Surrogate-model predictions

When Nb5Se4 (110) (I4/m) on a RuO2 (101) (P4_2/mnm) substrate is calculated with estimated r2SCAN+rVV10, the work of separation is 2.08 J/m².